Estimated by a model fitted to DFT

Crystal & Functional & Remark & Work of separation [J m⁻²] \\
\hline
CuAl₂(110) on Ta₂Si(112) & surrogate r²SCAN+rVV10 & - & 4.2 \\
NbO(110)/Zn(0001) interface & surrogate r²SCAN+rVV10 & this method has passed no lab check, and failed one on pairs that react & 2.25 \\
MoB₂(101̄1) on Cs₂O(101̄4) & surrogate r²SCAN+rVV10 & this method failed a lab check: work of separation & 0.74 \\
Cmcm NiB(010) on Fm-3m VN(100) & surrogate r²SCAN+rVV10 & - & 2.57 \\
Fd-3m NdMg2(111) on Pnma YFeO3(110) & surrogate r²SCAN+rVV10 & this method failed a lab check: work of separation & 2.93 \\
NdB₆(111) on SrGeTeO₆(0001) & surrogate r²SCAN+rVV10 & this method failed a lab check: work of separation & 0.9 \\
Li₃PO₄(110)/Au(111) interface & surrogate r²SCAN+rVV10 & this method failed a lab check: a work of adhesion's change between two substrates & 0.48 \\
rutile-type GeO₂(101)/CuZn(110) interface & surrogate r²SCAN+rVV10 & this method failed a lab check: a work of adhesion's change between two substrates & 1.53 \\
C2/c Nb2O5(100) on Ima2 Ca2Ga2O5(010) & surrogate r²SCAN+rVV10 & - & 1.28 \\
Ti₂N(101)/Cu(001) interface & surrogate r²SCAN+rVV10 & this method has passed no lab check, and failed one on pairs that react & 2.82 \\
MgPd(111) on CeO₂(111) & surrogate r²SCAN+rVV10 & this method failed a lab check: work of separation & 1.42 \\
Fm-3m LaTe(100) on Pm-3m PrCd(110) & surrogate r²SCAN+rVV10 & - & 1.12 \\
HfN(100) on AgInS₂(110) & surrogate r²SCAN+rVV10 & this method failed a lab check: work of separation & 1.58 \\
TiIr₃(100) on RuB₂(110) & surrogate r²SCAN+rVV10 & - & 5.25 \\
monoclinic MoO₂(010) on TiH₂(101) & surrogate r²SCAN+rVV10 & - & 2.74 \\
LaPd₃(111) on Ti₃B₄(001) & surrogate r²SCAN+rVV10 & - & 2.63 \\
Nb₃Se₄(112̄0) on Nb₂Se(001) & surrogate r²SCAN+rVV10 & - & 0.61 \\
TaS₃(102̄) on NiSi(011) & surrogate r²SCAN+rVV10 & - & 1.12 \\
NbGa₃(112) on Sr₂Sn(100) & surrogate r²SCAN+rVV10 & this method failed a lab check: work of separation & 1.33 \\
Pm-3m NiAl(111) on Pnnm Ti2Se(100) & surrogate r²SCAN+rVV10 & - & 3.35 \\
YAg(111) on BaSi₂O₅(100) & surrogate r²SCAN+rVV10 & this method failed a lab check: work of separation & 1.1 \\
NbIr₃(110) on LiBr(100) & surrogate r²SCAN+rVV10 & this method failed a lab check: work of separation & 1.17 \\
ZrB₂(101̄1) on SiC₂N₄(110) & surrogate r²SCAN+rVV10 & this method failed a lab check: work of separation & 1.15 \\
Fddd TiSi2(010) on P21 Te2O5(001) & surrogate r²SCAN+rVV10 & this method failed a lab check: work of separation & 2.06 \\